Estimates from a network trained on simulations for materials that may not exist (not simulated directly).

ML-DFT-r2SCAN run on PuSrTe3 (Pnma) finished: separation between the lowest conduction band and the next one of the same spin = 0.00 eV
ML-r2SCAN+U run on NiMoO4 (nickel molybdate) (Cmcm) finished: separation between the lowest conduction band and the next one of the same spin = 0.00 eV
ML-r2SCAN+U run on CsLuMnO3 (Cmcm) finished: separation between the lowest conduction band and the next one of the same spin = 0.81 eV
ML-r2SCAN+rVV10 run on RuF2Cl2 (Cmmm) finished: separation between the lowest conduction band and the next one of the same spin = 0.03 eV
ML-r2SCAN+U run on AtLiNi2O6 (R3) finished: separation between the lowest conduction band and the next one of the same spin = 2.23 eV
ML-DFT-r2SCAN run on MnO8Pd2Zn2 (C2/m) finished: separation between the lowest conduction band and the next one of the same spin = 0.12 eV
ML-r2SCAN+rVV10 run on Sn2VO3(BO3) (P1) finished: separation between the lowest conduction band and the next one of the same spin = 0.23 eV
ML-r2SCAN+U run on CrS4Sb (Pmn21) finished: separation between the lowest conduction band and the next one of the same spin = 0.10 eV
ML-r2SCAN+U run on Fe3MgNi2O24P6Ru (P1) finished: separation between the lowest conduction band and the next one of the same spin = 0.07 eV
ML-r2SCAN+U run on KCrOF3 (C2/m) finished: separation between the lowest conduction band and the next one of the same spin = 0.07 eV
ML-r2SCAN+U run on TmCoSe3 (P21/c) finished: separation between the lowest conduction band and the next one of the same spin = 0.02 eV
ML-r2SCAN+U+rVV10 run on MgMn3O7 (R-3) finished: separation between the lowest conduction band and the next one of the same spin = 0.05 eV
ML-DFT-r2SCAN run on Sr2Cu2GaFeO7 (Ima2) finished: separation between the lowest conduction band and the next one of the same spin = 0.01 eV
ML-r2SCAN+U run on LaMn3O12Rh4 (Im-3) finished: separation between the lowest conduction band and the next one of the same spin = 0.02 eV
ML-DFT-r2SCAN run on AcLi2O6Pu (R-3) finished: separation between the lowest conduction band and the next one of the same spin = 0.02 eV
ML-r2SCAN+U run on FeMgO2 (P-421m) finished: separation between the lowest conduction band and the next one of the same spin = 0.39 eV
ML-DFT-r2SCAN run on K2O7Pu2Sr (I4/mmm) finished: separation between the lowest conduction band and the next one of the same spin = 0.01 eV
ML-r2SCAN+rVV10 run on Ce3NaRb3S8 (R-3m) finished: separation between the lowest conduction band and the next one of the same spin = 0.00 eV
ML-r2SCAN+U run on Cu4Fe4MnO16V (C2/c) finished: separation between the lowest conduction band and the next one of the same spin = 0.02 eV
ML-r2SCAN+U run on B2NiO6V (P-1) finished: separation between the lowest conduction band and the next one of the same spin = 0.07 eV
ML-r2SCAN+U run on SrVInSnO7 (C2/m) finished: separation between the lowest conduction band and the next one of the same spin = 0.08 eV
ML-r2SCAN+U run on As3Cl2FO9PV2 (P1) finished: separation between the lowest conduction band and the next one of the same spin = 0.09 eV
ML-r2SCAN+U+rVV10 run on FeNpN6 (P63mc) finished: separation between the lowest conduction band and the next one of the same spin = 0.02 eV
ML-r2SCAN+rVV10 run on C12H12Br2CuN4O10 (P-1) finished: separation between the lowest conduction band and the next one of the same spin = 0.36 eV
ML-r2SCAN+U run on Cu7Na9O8 (Amm2) finished: separation between the lowest conduction band and the next one of the same spin = 0.17 eV
ML-r2SCAN+rVV10 run on NO7TiV (P21/m) finished: separation between the lowest conduction band and the next one of the same spin = 0.02 eV
ML-r2SCAN+U run on Cu5GeBiO7 (P-1) finished: separation between the lowest conduction band and the next one of the same spin = 0.16 eV
ML-r2SCAN+U run on Cr3Cu5FO12 (P63) finished: separation between the lowest conduction band and the next one of the same spin = 0.01 eV
ML-r2SCAN+U run on BaCo4FeO7 (P1) finished: separation between the lowest conduction band and the next one of the same spin = 0.08 eV
ML-r2SCAN+U run on MgCu2Fe3Sb(PO4)6 (P1) finished: separation between the lowest conduction band and the next one of the same spin = 0.60 eV
ML-DFT-r2SCAN run on F10MnPbTl3 (I-4) finished: separation between the lowest conduction band and the next one of the same spin = 2.67 eV
ML-r2SCAN+rVV10 run on Ir2H8Cl2N4NiS2 (Cc) finished: separation between the lowest conduction band and the next one of the same spin = 0.04 eV